Properties predicted by machine learning for materials that may not exist:

Calculations on bilayer CrGeTe3 with ML-r²SCAN+rVV10 (remark: this method failed a lab check) yield a work of separation of 0.286 J/m². With ML-r²SCAN+rVV10, we obtain for bilayer VPtSe5 (remark: this method failed a lab check) a work of separation of 0.375 J/m². Calculations on bilayer TaS2Cl2 with ML-r²SCAN+rVV10 (remark: this method failed a lab check) yield a work of separation of 0.228 J/m². With ML-r²SCAN+rVV10, we obtain for 2L-MnTe<sub>2</sub> (remark: this method failed a lab check) a work of separation of 0.384 J/m². Calculations on 2L-SnPHO<sub>3</sub> with ML-r²SCAN+rVV10 (remark: this method failed a lab check) yield a work of separation of 0.320 J/m². With ML-r²SCAN+rVV10, we obtain for 2L-CdC<sub>4</sub>O<sub>2</sub>H<sub>4</sub>Cl<sub>2</sub> (remark: this method failed a lab check) a work of separation of 0.287 J/m². Calculations on 2L-SBi with ML-r²SCAN+rVV10 (remark: this method failed a lab check) yield a work of separation of 0.391 J/m². Calculations on 2L-FeCl<sub>2</sub> with ML-r²SCAN+rVV10 (remark: this method failed a lab check) yield a work of separation of 0.207 J/m². Calculations on bilayer CrCl2 with ML-r²SCAN+rVV10 (remark: this method failed a lab check) yield a work of separation of 0.207 J/m². With ML-r²SCAN+rVV10, we obtain for 2L-MoO<sub>3</sub> (remark: this method failed a lab check) a work of separation of 0.381 J/m². With ML-r²SCAN+rVV10, we obtain for 2L-V<sub>2</sub>NiSe<sub>6</sub> (remark: this method failed a lab check) a work of separation of 0.365 J/m². With ML-r²SCAN+rVV10, we obtain for 2L-SiP<sub>2</sub>S<sub>6</sub> (remark: this method failed a lab check) a work of separation of 0.259 J/m².